Within ML-r2SCAN+U, Fe<sub>3</sub>Al<sub>2</sub>LaCa<sub>3</sub>O<sub>12</sub> (I4mm) is found to have a ΔE<sub>f</sub> of -2.85 eV per atom. Within ML-r²SCAN, Pd<sub>6</sub>Ca<sub>4</sub>Sr<sub>8</sub>Ba<sub>3</sub> (Cmm2) is found to have a ΔE<sub>f</sub> of -0.38 eV per atom. Within ML-r²SCAN, CrMnPt6 (P4/mmm) is found to have a ΔE<sub>f</sub> of -0.42 eV per atom. Within ML-r2SCAN+rVV10, InTeI (P3m1) is found to have a ΔE<sub>f</sub> of -0.51 eV per atom.